Rough figures, taken from calculations and perturbed at random

Formula; Symmetry; Case; Theory; Remark; Result
aluminum nitride; -; Be_Al; approximate HSE06; -; (-1/0) charge transition level below the CBM 5.08 eV
quartz (silica); No. 154; Va_O-Hf_Si; approximate HSE06; -; (-1/0) charge transition level below the CBM 0.4 eV
alpha-Al2O3; R-3c; Ga on Al's site next to a vacancy of Al; approximate HSE06; Ga_Al–v_Al can rearrange into a lower defect; (-3/-2) charge transition level below the CBM 5.78 eV